Compound, Space group, Theory, Result
Ni6Ba2As5(1 0 1), I4/mmm, an ML model of the study of adsorption in HSE06+D4 (starting from r2SCAN's structures), energy of adsorption of nitrogen from D4-corrected HSE06 0.4 eV
CuYCaS3(0 0 1), Pnma, ML-RPBE, energy of hydrogen adsorption with the revised Perdew–Burke–Ernzerhof (RPBE) functional 1.1 eV
Ni5P5Pd3Ru2(1 1 0), Imm2, an ML model of the study of adsorption in HSE06 (starting from r2SCAN's structures), HSE06-calculated hydrogen adsorption energy ΔE_H -0.5 eV
Ga3Zn5Sr2(1 0 2), P-4m2, ML-RPBE, energy of nitrogen adsorption with the revised Perdew–Burke–Ernzerhof (RPBE) functional 0.3 eV
Zn8Mo4Zr(1 0 0), I4/mmm, an ML model of the study of adsorption in HSE06 (starting from r2SCAN+rVV10's structures), HSE06-calculated hydrogen adsorption energy ΔE_H -0.9 eV
GaRh4Fe3(1 1 4), I4/mmm, an ML model of the study of adsorption in HSE06+D4 (starting from r2SCAN's structures), energy of adsorption of carbon from D4-corrected HSE06 2.2 eV
FeNbC2(0001), R-3m, ML-DFT-r2SCAN, DFT-r2SCAN adsorption energy of atomic oxygen -0.1 eV
AgMn2C3(1 3 0), Immm, an ML model of the study of adsorption in HSE06+D4 (starting from r2SCAN's structures), energy of adsorption of hydrogen from D4-corrected HSE06 -0.5 eV